Estimates, from a fitted model

For each compound: ML-estimated elastic modulus E [GPa]; ML-estimated heat of formation [eV per atom]; ML-estimated bulk modulus [gigapascals]; ML-estimated thermal conductivity [W/m·K]
Pd3Bi2 intermetallic (P-3m1, no. 164) 69, -0.31, 100, 16.3
CsSiO5H 32.4, -1.68, 27, 1.15
erbium scandium silicide Er0.8Sc0.2Si1.67 154, -0.68, 100, 15.3
ErSnPb intermetallic 76, -0.55, 60, 18.0
AsBMo 325, -0.36, 210, 23.3
titanium hafnium carbide Ti0.75Hf0.25C0.98 440, -0.98, 240, 34.3
Si3P (Pmmn, no. 59) 113, -0.12, 61, 20.6
Mn2P3S9 39.5, -0.57, 27, 5.3
Er5As3 115, -1.33, 80, 4.58
nickel molybdenum silicide Ni2MoSi4 254, -0.43, 180, 19.7
Ho2Er2Lu2Ge6O21 159, -2.91, 150, 3.14
aluminum copper boride AlCuB 194, -0.12, 160, 68
Sr8Co2FeSn8 intermetallic 62, -0.56, 45, 0.90
holmium gadolinium oxide Ho1.8Gd0.2O3 176, -3.91, 150, 5.1
titanium hafnium carbide Ti0.95Hf0.05C0.98 451, -0.97, 240, 37.1
TiNbCTl 208, -0.53, 160, 23.6
Zn0.9943Cr0.0057Te (P63mc) 58, -0.61, 50, 7.8
YMn6In6 intermetallic 116, -0.14, 74, 7.9
Y4Rh3 intermetallic 74, -0.74, 90, 16.0
Cs3P11Br9N3 17.9, -0.65, 12, 0.81
Sc2CS 221, -1.60, 130, 22.1
lanthanum holmium niobium oxide La0.28Ho2.72NbO7 194, -3.65, 140, 0.92
Nb0.92V2.08 intermetallic 106, -0.08, 180, 13.7
Si2Ru 274, -0.50, 200, 16.8